Surrogate-model predictions for materials that may not exist (not calculations):

We ran ML-DFT (r2SCAN) on ThB2O5 [C2/c, no. 15] and found that its density-of-states mass of conduction electrons is 10.5 m_e.
When yttrium palladium selenide (Y2PdSe3) [Pnma, no. 62] is calculated with ML-r2SCAN+rVV10, the density-of-states mass of conduction electrons is 1.02 m_e.
We ran ML-r2SCAN+rVV10 on (N2H6)(HVO3F)2 [C2/c, no. 15] and found that its density-of-states mass of conduction electrons is 7.6 m_e.
We ran ML-DFT (r2SCAN) on sodium mercury telluride (Na4HgTe2) [P4/mmm, no. 123] and found that its density-of-states mass of conduction electrons is 1.17 m_e.